{"compound": "intermetallic Sr3Au2Zn9", "space_group": "#71", "method": "ML-DFT (r2SCAN)", "plasma frequency [eV]": 4.33}
{"compound": "gadolinium platinum germanide (GdPt2Ge2)", "space_group": "#129", "method": "ML-DFT (r2SCAN)", "plasma frequency [eV]": 4.43}
{"compound": "iron zirconium germanide (Fe2ZrGe)", "space_group": "#225", "method": "ML-DFT (r2SCAN)", "plasma frequency [eV]": 2.46}
{"compound": "erbium tantalum vanadium nitride (ErTa12V2N16)", "space_group": "#150", "method": "ML-DFT (r2SCAN)", "plasma frequency [eV]": 2.04}